These calculated values have been blurred a little, so none is exact

When As on Te's site next to P on Te's site in zinc-blende CdTe (F-43m) is calculated with approximate HSE06 (remark: a lower state of As_Te–P_Te(+1) may be missing), the transition level above valence band (+1/-2) is 0.94 eV.
We ran approximate HSE06 on O-site N neighboring Zr-site Ca in monoclinic ZrO₂ (P2₁/c) and found that its transition level above valence band (+2/+1) is 2.2 eV.